{"formula": "cubic CuGa12Tb4", "sg": "Im-3m", "xc": "ML-r2SCAN meta-GGA", "visible light transmittance of a 10 nm film [%]": 13}
{"formula": "tetragonal BeCo3", "sg": "P4/mmm", "xc": "ML-r2SCAN meta-GGA", "visible light transmittance of a 10 nm film [%]": 22}